BaSr3Th4O12 in P-3m1 by ML-r²SCAN+U (remark: without LO-TO splitting) → highest zone-center phonon frequency 622 cm⁻¹
WMoO6 in P1, No. 1 by ML-r2SCAN meta-GGA (remark: without LO-TO splitting) → highest zone-center phonon frequency 1060 cm⁻¹
SrAu2Te4 in I4_1/a, No. 88 by ML-r2SCAN meta-GGA (remark: without LO-TO splitting) → highest zone-center phonon frequency 163 cm⁻¹
AgH4NaPO3F·H2O in Pc, No. 7 by ML-r²SCAN+rVV10 (remark: without LO-TO splitting) → highest zone-center phonon frequency 3505 cm⁻¹
calcium bromapatite (Ca5(PO4)3Br) by ML-r2SCAN meta-GGA (remark: without LO-TO splitting) → highest zone-center phonon frequency 1132 cm⁻¹
Ca3Y2GePd2O10 in Pmmm, No. 47 by ML-r2SCAN meta-GGA (remark: without LO-TO splitting) → highest zone-center phonon frequency 734 cm⁻¹
CaMnO(SeO3) in P2_12_12_1, No. 19 by ML-r²SCAN+U (remark: without LO-TO splitting) → highest zone-center phonon frequency 817 cm⁻¹
ZnInAlO4 in Imma, No. 74 by ML-r2SCAN meta-GGA (remark: without LO-TO splitting) → highest zone-center phonon frequency 689 cm⁻¹
KYW in C2/c, No. 15 by ML-r2SCAN meta-GGA (remark: without LO-TO splitting) → highest zone-center phonon frequency 942 cm⁻¹
K3CdNp2O9 in P-3m1, No. 164 by ML-r2SCAN meta-GGA (remark: without LO-TO splitting) → highest zone-center phonon frequency 765 cm⁻¹
Sr3ScInSb4 in Cm, No. 8 by ML-r²SCANh (remark: without LO-TO splitting) → highest zone-center phonon frequency 229 cm⁻¹
K3Li6B2As2P3 in R-3, No. 148 by ML-r2SCAN meta-GGA (remark: without LO-TO splitting) → highest zone-center phonon frequency 980 cm⁻¹